Surrogate-model predictions

According to ML-predicted HSE06 hybrid DFT, a pair made of In incorporated on the Cd sublattice and Zn incorporated on the Cd sublattice in zinc-blende cadmium telluride [F-43m] has a binding energy (positive if they attract) (Fermi level at mid-gap) of 0.06 eV. According to ML-predicted HSE06 hybrid DFT, a pair made of Re incorporated on the Ga sublattice and Ta incorporated on the Ga sublattice in cubic gallium antimonide has a binding energy (positive if they attract) (between neutral defects) of 0.15 eV. According to estimated HSE06 hybrid DFT, a pair made of Sc incorporated on the Si sublattice and the H interstitial in α-quartz silicon dioxide has a binding energy (positive if they attract) (Sc_Si(0) + H_i(+1) → Sc_Si–H_i(+1)) of 1.03 eV. At the ML-predicted HSE06 hybrid DFT level, a pair made of Sb incorporated on the B sublattice and a B monovacancy in hexagonal boron nitride shows a binding energy (positive if they attract) (Sb_B(+1) + v_B(-1) → Sb_B–v_B(0)) of 4.02 eV. At the ML-predicted HSE06 hybrid DFT level, a pair made of As incorporated on the Si sublattice and the Na interstitial in zinc-blende SiGe (an ordered alloy) shows a binding energy (positive if they attract) (As_Si(+1) + Na_i(+1) → As_Si–Na_i(+2)) of -0.34 eV. At the surrogate HSE06 hybrid DFT level, a pair made of Cu incorporated on the Ga sublattice and interstitial Ga in monoclinic gallia shows a binding energy (positive if they attract) (Cu_Ga(-1) + Ga_i(+3) → Cu_Ga–Ga_i(+2)) of 2.5 eV. At the ML-HSE06 hybrid DFT level, a pair made of substitutional As and the vanadium interstitial in carbon [Fd-3m] shows a binding energy (positive if they attract) (Fermi level at mid-gap) of 0.19 eV. According to estimated HSE06 hybrid DFT, Ca on Ga's site next to interstitial Na in wurtzite GaN [P63mc] has a binding energy (positive if they attract) (Ca_Ga(0) + Na_i(+1) → Ca_Ga–Na_i(+1)) of 0.31 eV.